To the reader: each result here is what a machine-learned model estimates the named functional would give, not a calculation or measurement. Some random noise has been added.

The surrogate HSE06 attachment energy (one extra neutral interstitial joining a neutral cluster, positive if bound) for the complex formed when one Fe atom in an interstitial position joins a vacancy whose nearest neighbours include three Se in diamond-cubic Ge (Fd-3m) is 1.91 eV.
What does surrogate r2SCAN give for the dopant segregation energy of a single Ti interstitial at the interface of Sc on Si(001) (remark: an idealized interface)? -1.5 eV.
For the copper–sodium complex (Cu_Si–Na_Ge) in zinc-blende SiGe (chemically ordered alloy), we find the surrogate HSE06 binding energy (positive if they attract) (between neutral defects) to be about 1.90 eV.
In surrogate r2SCAN, the bulk-to-interface transfer energy (dopant energy at the best interface site minus that in the semiconductor) associated with a single Al atom replacing Si sitting between the amorphous CaO film and the Si(001) surface (remark: an idealized interface; a learned potential made the glass) is -1.00 eV.
Question: For the F-Hf pair (F_Si–Hf_i) in diamond cubic Si, what is the binding energy (positive if they attract) (between neutral defects) in surrogate HSE06? Answer: about 3.0 eV.
